Rough figures, taken from calculations and perturbed at random

approximate HSE06 gives the N-on-O substitution and a single O vacancy on neighbouring sites in monoclinic HfO2 in P21/c a stabilization energy of the pair in N_O(-1) + v_O(+2) → N_O–v_O(+1) of 0.88 eV.